Rough figures, taken from calculations and perturbed at random

According to approximate HSE06, Ga on Sn's site next to N on O's site in rutile SnO2 (space group P42/mnm) has a binding energy of the complex for Fermi level at the conduction band minimum (positive if bound) of -0.14 eV.
According to approximate HSE06, La on the Hf site paired with La on the Hf site in m-hafnium oxide (remark: the host may rearrange around La_Hf–La_Hf(+1); a lower state of La_Hf–La_Hf(+1) may be missing; the host may rearrange around La_Hf(+1)) has a binding energy of the complex for La$_{Hf}^{0}$ + La$_{Hf}^{+}$ -> (La$_{Hf}$–La$_{Hf}$)$^{+}$ (positive if bound) of 0.98 eV.
According to approximate HSE06, a substitutional Te atom paired with Cl in an interstitial position in diamond cubic silicon (space group Fd$\bar{3}$m, cubic) has a binding energy of the complex for Fermi level in the middle of the gap (positive if bound) of 0.54 eV.
According to approximate HSE06, Al on the B site paired with C on the B site in h-boron nitride has a binding energy of the complex for Al$_{B}^{-}$ + C$_{B}^{0}$ -> (Al$_{B}$–C$_{B}$)$^{-}$ (positive if bound) of 0.44 eV.
At the approximate HSE06 level, Si on Al's site next to interstitial N in wurtzite AlN (space group P63mc) shows a binding energy of the complex for neutral pair from neutral constituents (positive if bound) of 4.06 eV.
According to approximate HSE06, Cu on the Zn site paired with Sn on the Zn site in wurtzite zinc oxide has a binding energy of the complex for Fermi level at the valence band maximum (positive if bound) of -0.34 eV.
According to approximate HSE06, C on O's site next to C on O's site in monoclinic ZrO2 (space group P21/c) (remark: a level of C_O–C_O may be missing) has a binding energy of the complex for C$_{O}^{2-}$ + C$_{O}^{2-}$ -> (C$_{O}$–C$_{O}$)$^{4-}$ (positive if bound) of -0.8 eV.
At the approximate HSE06 level, F on O's site next to interstitial H in wurtzite BeO (space group P63mc) shows a binding energy of the complex for F$_{O}^{-}$ + H$_{i}^{-}$ -> (F$_{O}$–H$_{i}$)$^{2-}$ (positive if bound) of 0.31 eV.
According to approximate HSE06, Be on the Ga site paired with a Sb vacancy in zinc-blende gallium antimonide (remark: v_Sb can rearrange into a lower defect) has a binding energy of the complex for Be$_{Ga}^{-}$ + V$_{Sb}^{+}$ + 2 h⁺ -> (Be$_{Ga}$–V$_{Sb}$)$^{2+}$ (positive if bound) of 0.93 eV.
According to approximate HSE06, Hf on the La site paired with the O self-interstitial in hexagonal lanthanum oxide (remark: the host may rearrange around Hf_La–O_i(-3)) has a binding energy of the complex for Hf$_{La}^{-}$ + O$_{i}^{2-}$ -> (Hf$_{La}$–O$_{i}$)$^{3-}$ (positive if bound) of 0.41 eV.
According to approximate HSE06, F on the N site paired with a Ga vacancy in hexagonal gallium nitride has a binding energy of the complex for F$_{N}^{2+}$ + V$_{Ga}^{3-}$ -> (F$_{N}$–V$_{Ga}$)$^{-}$ (positive if bound) of 4.28 eV.
At the approximate HSE06 level, Ga on Sn's site next to Ga on Sn's site in α-SnO (space group P4/nmm) shows a binding energy of the complex for neutral pair from neutral constituents (positive if bound) of 0.76 eV.
At the approximate HSE06 level, N on O's site next to N on O's site in ZrSiO4 (space group I41/amd) shows a binding energy of the complex for N$_{O}^{0}$ + N$_{O}^{+}$ -> (N$_{O}$–N$_{O}$)$^{+}$ (positive if bound) of 1.99 eV.
At the approximate HSE06 level, Zr on Y's site next to a vacancy of Y in cubic Y2O3 (space group Ia-3) shows a binding energy of the complex for Zr$_{Y}^{+}$ + V$_{Y}^{3-}$ -> (Zr$_{Y}$–V$_{Y}$)$^{2-}$ (positive if bound) of 0.9 eV.
At the approximate HSE06 level, O on C's site next to P on C's site in 4H-SiC (space group P63mc) shows a binding energy of the complex for Fermi level at the valence band maximum (positive if bound) of -0.82 eV.
At the approximate HSE06 level, Si on the Ga site paired with a Ga vacancy in InGaZnO$_{4}$ (IGZO) (space group P2/m, monoclinic) (an ordered alloy) (remark: the host may rearrange around Si_Ga–v_Ga(+1); Si_Ga–v_Ga can rearrange into a lower defect; the host may rearrange around v_Ga(0); v_Ga can rearrange into a lower defect) shows a binding energy of the complex for Si$_{Ga}^{+}$ + V$_{Ga}^{0}$ -> (Si$_{Ga}$–V$_{Ga}$)$^{+}$ (positive if bound) of 0.4 eV.
At the approximate HSE06 level, C on the Al site paired with Si on the Al site in α-alumina (space group R$\bar{3}$c, rhombohedral) (remark: the host may rearrange around C_Al(-2)) shows a binding energy of the complex for C$_{Al}^{2-}$ + Si$_{Al}^{+}$ -> (C$_{Al}$–Si$_{Al}$)$^{-}$ (positive if bound) of 1.9 eV.
According to approximate HSE06, Al on the Zn site paired with a Se vacancy in zinc-blende ZnSe (space group F$\bar{4}$3m, cubic) has a binding energy of the complex for Al$_{Zn}^{+}$ + V$_{Se}^{0}$ -> (Al$_{Zn}$–V$_{Se}$)$^{+}$ (positive if bound) of 0.05 eV.
At the approximate HSE06 level, a substitutional N atom paired with F in an interstitial position in diamond-cubic germanium shows a binding energy of the complex for neutral pair from neutral constituents (positive if bound) of 1.03 eV.
At the approximate HSE06 level, B on the Si site paired with F on the O site in α-quartz silica (remark: B_Si–F_O(-2) has rearranged away from the named sites) shows a binding energy of the complex for Fermi level at the conduction band minimum (positive if bound) of -0.83 eV.
According to approximate HSE06, As on the Te site paired with a Te vacancy in zinc-blende cadmium telluride (space group F$\bar{4}$3m, cubic) has a binding energy of the complex for Fermi level in the middle of the gap (positive if bound) of 1.02 eV.
At the approximate HSE06 level, N on the O site paired with Y on the Hf site in ordered Hf$_{0.5}$Zr$_{0.5}$O$_{2}$ (space group Pc, monoclinic) (an ordered alloy) (remark: the host may rearrange around N_O–Y_Hf(+6); N_O–Y_Hf(+6) may not be converged; the host may rearrange around N_O(+7); N_O(+7) may not be converged; the host may rearrange around Y_Hf(+1)) shows a binding energy of the complex for Fermi level at the host's own trapped hole's level (positive if bound) of 0.88 eV.
According to approximate HSE06, Be on the In site paired with Cd on the In site in cubic indium phosphide (space group F$\bar{4}$3m, cubic) (remark: the host may rearrange around Be_In–Cd_In(0)) has a binding energy of the complex for Fermi level at the valence band maximum (positive if bound) of 0.76 eV.
At the approximate HSE06 level, O on the S site paired with H in an interstitial position in tungstenite (tungsten disulfide) (space group P6$_{3}$/mmc, hexagonal) shows a binding energy of the complex for neutral pair from neutral constituents (positive if bound) of 0.49 eV.